Estimated by a model fitted to DFT

Crystal & Space group & System & Functional & Remark & Result \\
\hline
monoclinic ZrO2 & P21/c & Na on Zr's site next to Ta on Zr's site & surrogate HSE06 hybrid DFT & - & binding energy of the complex (positive = bound) for (Na_Zr–Ta_Zr)⁻² formed from Na_Zr⁻³ + Ta_Zr⁺¹ 0.75 eV \\
InP & F-43m & Cl migration by the vacancy mechanism, zinc-blende, on P's site, paired with a vacancy of P, charge +3 & ML-estimated r2SCAN meta-GGA & - & migration barrier 2.19 eV \\
wurtzite GaN & P63mc, #186 & Mn_i-Co_i complex & surrogate HSE06 hybrid DFT & shallow levels aren't counted & trap depth E_c − E_t (+2/+1) 1.33 eV \\
β-Ga2O3 & - & O_i-N_O complex & ML-estimated HSE06 hybrid DFT & shallow levels aren't counted & trap level E_t − E_v (+2/+1) 1.83 eV \\
monoclinic HfO2 & - & H_i-Te_O complex & surrogate HSE06 hybrid DFT & shallow levels aren't counted & trap level E_t − E_v (+1/-1) 4.03 eV \\
InGaZnO4 & P2/m, #10 & N_i-P_Zn complex, chemically ordered alloy & ML-predicted HSE06 hybrid DFT & shallow levels aren't counted & trap depth E_c − E_t (+2/+1) 0.41 eV \\
GaSb-I & - & Br_Sb-Ba_Ga complex & ML-HSE06 hybrid DFT & - & binding energy of the complex (positive = bound) for (Ba_Ga–Br_Sb)⁺¹ formed from Ba_Ga⁻¹ + Br_Sb⁺² 1.15 eV \\
2H-MoS2 & P63/mmc & Ga on Mo's site next to a vacancy of Mo & ML-predicted HSE06 hybrid DFT & shallow levels aren't counted & trap level E_t − E_v (0/-1) 0.29 eV \\